Estimates, from a fitted model

Columns: ML-estimated longitudinal sound speed [km·s⁻¹]; ML-estimated indentation hardness [gigapascals]
Mn3N (space group R-3c) = 6.3, 9.3
Ti2AlAs = 6.6, 5.3
Zr2TlSe6 = 3.0, 1.35
InN0.86As0.14 = 5.3, 6.9
RbTmCd2 = 2.6, 1.20
Ba0.92Ni4Sb3.81Sn8.19 = 4.1, 4.33
GaSi3Pd2 = 5.7, 8.4
La0.25Nd0.75In0.4Te2 = 3.4, 2.02